Q: What does an ML model of a dielectric-dependent hybrid+SOC give for the junction between KSb0.5Ta0.5O3 and Pb0.5Sr0.5TiO3, strained to Sr0.5Pb0.5SnO3 (001) (remark: this method failed a lab check)?
A: The electron barrier from the first layer into the second is -0.86 eV.

Q: What does an ML model of a dielectric-dependent hybrid+SOC give for the junction between β-Ga1.25Al0.75O3 and β-AlGaO3, strained to β-Al0.5In0.25Ga1.25O3 (−201) (remark: this method failed a lab check)?
A: The electron barrier from the first layer into the second is 0.25 eV.

Q: What does an ML model of a dielectric-dependent hybrid+SOC give for the junction between Bi0.5La0.5InO3 and LaIn0.25Al0.75O3, strained to LaAl0.25In0.75O3 (001) (remark: this method failed a lab check)?
A: The electron barrier from the first layer into the second is 1.30 eV.

Q: What does an ML model of a dielectric-dependent hybrid+SOC give for the junction between β-Ga1.5Al0.5O3 and β-Ga0.75Al1.25O3, strained to β-Al0.5In0.5GaO3 (001) (remark: this method failed a lab check)?
A: The electron barrier from the first layer into the second is 0.68 eV.

Q: What does an ML model of a dielectric-dependent hybrid+SOC give for the junction between CaTi0.25Zr0.75O3 and Sr0.5Pb0.5Sn0.75Ge0.25O3, strained to SrSn0.5Ti0.5O3 (001) (remark: this method failed a lab check)?
A: The electron barrier from the first layer into the second is -1.26 eV.

Task: estimate the ML model of a dielectric-dependent hybrid+SOC result for β-AlIn0.25Ga0.75O3/β-Al0.75In0.5Ga0.75O3 on β-Al1.5Ga0.5O3(010) (remark: this method failed a lab check).
Answer: electron barrier from the first layer into the second -0.77 eV

Q: What does an ML model of a dielectric-dependent hybrid+SOC give for the junction between β-Ga0.5Al1.5O3 and β-Ga2O3, strained to β-Al0.25Ga1.75O3 (−201) (remark: this method failed a lab check)?
A: The electron barrier from the first layer into the second is -1.24 eV.

Task: estimate the ML model of a dielectric-dependent hybrid+SOC result for the junction between β-AlGa0.75In0.25O3 and β-Al0.25In0.5Ga1.25O3, strained to β-Al1.25In0.25Ga0.5O3 (−201) (remark: this method failed a lab check).
Answer: electron barrier from the first layer into the second -0.68 eV

Task: estimate the ML model of a dielectric-dependent hybrid+SOC result for PbSnO3/BiAl0.25Sc0.75O3 on SrTiO3(001) (remark: this method failed a lab check).
Answer: electron barrier from the first layer into the second 0.54 eV

Task: estimate the ML model of a dielectric-dependent hybrid+SOC result for La0.5Y0.5LuO3/LaAl0.5Y0.5O3 on LaGaO3(001) (remark: this method failed a lab check).
Answer: electron barrier from the first layer into the second -0.15 eV

Q: What does an ML model of a dielectric-dependent hybrid+SOC give for β-AlGaO3/β-Al0.75In0.5Ga0.75O3 on β-In0.25Ga1.75O3(001) (remark: this method failed a lab check)?
A: The electron barrier from the first layer into the second is -0.69 eV.

Task: estimate the ML model of a dielectric-dependent hybrid+SOC result for the junction between Bi0.5Y0.5ScO3 and KNbO3, strained to LaLuO3 (001) (remark: this method failed a lab check).
Answer: electron barrier from the first layer into the second -1.76 eV

Q: What does an ML model of a dielectric-dependent hybrid+SOC give for the junction between β-Al0.25In0.5Ga1.25O3 and β-Ga1.75Al0.25O3, strained to β-AlIn0.25Ga0.75O3 (001) (remark: this method failed a lab check)?
A: The electron barrier from the first layer into the second is 0.42 eV.

Q: What does an ML model of a dielectric-dependent hybrid+SOC give for β-Al0.75Ga1.25O3/β-Al1.5In0.25Ga0.25O3 on β-Al0.25Ga1.75O3(001) (remark: this method failed a lab check)?
A: The electron barrier from the first layer into the second is 0.23 eV.

Q: What does an ML model of a dielectric-dependent hybrid+SOC give for the junction between NaNbO3 and CaZrO3, strained to Ba0.5Sr0.5TiO3 (001) (remark: this method failed a lab check)?
A: The electron barrier from the first layer into the second is 2.51 eV.

Task: estimate the ML model of a dielectric-dependent hybrid+SOC result for Ba0.5Sr0.5HfO3/LaGa0.25Sc0.75O3 on La0.5Bi0.5Ga0.75In0.25O3(001) (remark: this method failed a lab check).
Answer: electron barrier from the first layer into the second 0.92 eV